Surrogate-model predictions

According to ML-r²SCAN+rVV10, BaZrN₂(001)/GaP(110) has an interface separation energy of 0.6 J/m2.